Surrogate-model predictions

ML-predicted hybrid DFT (HSE06) run on hexagonal GaN, Hf–Lu defect pair (Hf_Ga–Lu_Ga) finished: binding energy (positive if they attract) (Hf_Ga(+1) + Lu_Ga(0) → Hf_Ga–Lu_Ga(+1)) = 0.07 eV